Machine-learning estimates, not calculations

Fm-3m CoSi2(111) on Pm-3m Ba3SnO(111) / ML-r2SCAN+rVV10 / work of separation 2.09 J/m²
Au(111) on B-ended MgB2(10−14) (aluminium diboride structure) / ML-r2SCAN+rVV10 (remark: this method has passed no lab check, and failed one on pairs that react) / work of separation 2.25 J/m²
Fm-3m Ca(110) on Fm-3m LiBr(100) / ML-r2SCAN+rVV10 (remark: this method failed a lab check: work of separation) / work of separation 0.37 J/m²
NbPd₃(001) covered by Hf(10-11) / ML-r2SCAN+rVV10 / work of separation 4.8 J/m²
film of K(110) on Na₂O(111) (antifluorite structure) / ML-r2SCAN+rVV10 (remark: this method failed a lab check: a work of adhesion's change between two substrates) / work of separation 0.23 J/m²
Ba₂MgWO₆(100) covered by Ti(10-10) / ML-r2SCAN+rVV10 (remark: this method failed a lab check: work of separation) / work of separation 3.41 J/m²
Mg₂Si(110) covered by Ga₂Se₃(010) / ML-r2SCAN+rVV10 / work of separation 0.98 J/m²
TbZn(111) covered by TiRu(110) / ML-r2SCAN+rVV10 / work of separation 3.24 J/m²
TaN(10-10) [P-6m2] covered by RuB₂(110) / ML-r2SCAN+rVV10 / work of separation 2.35 J/m²
film of Au(001) on V₂C(111) (ζ-Fe2N structure) / ML-r2SCAN+rVV10 (remark: this method has passed no lab check, and failed one on pairs that react) / work of separation 3.2 J/m²
Na₄OI₂(001) covered by CaSO₄(010) / ML-r2SCAN+rVV10 / work of separation 0.21 J/m²
NbAu₂(11-20) covered by Cu(100) / ML-r2SCAN+rVV10 / work of separation 3.7 J/m²
Im-3m Na(110) on Fm-3m BaS(100) / ML-r2SCAN+rVV10 (remark: this method failed a lab check: work of separation) / work of separation 0.27 J/m²
Pm-3m NiAl(110) on Fm-3m Co2FeAl(111) / ML-r2SCAN+rVV10 / work of separation 3.38 J/m²
P63/mmc Ti3Al(0001) on I-4 Ti3Ge(101) / ML-r2SCAN+rVV10 / work of separation 3.79 J/m²
Ag(110) covered by PdGa(110) / ML-r2SCAN+rVV10 / work of separation 2.29 J/m²